Machine-learning estimates, not calculations

Crystal & Space group & System & Functional & Binding energy for Lu_Hf(-1) + Ta_Hf(-1) → Lu_Hf–Ta_Hf(-2) [eV] \\
\hline
HfO2 & Pca21 & Lu_Hf-Ta_Hf complex & surrogate HSE06 & -0.09 \\